{"compound": "AgMg2", "space_group": "Immm", "system": "Mg and Ag on each other's sites, charge: 0", "method": "ML-r2SCAN", "total energy change on exchanging the positions of two nearby atoms [eV]": 0.66}
{"compound": "TiC2O6", "space_group": "C2/c", "system": "(110) surface, from the bulk band edges", "method": "ML-HSE06", "IP [eV]": 9.23}
{"compound": "Zr5W", "space_group": "C2/m, #12", "method": "ML-r2SCAN", "predicted electronic band gap [eV]": 0.00}
{"compound": "amorphous (SiO2)0.708(ZnO)0.169(Li2O)0.067(B2O3)0.056", "method": "ML-r2SCAN+rVV10", "remark": "a learned potential made the glass", "E [GPa]": 59}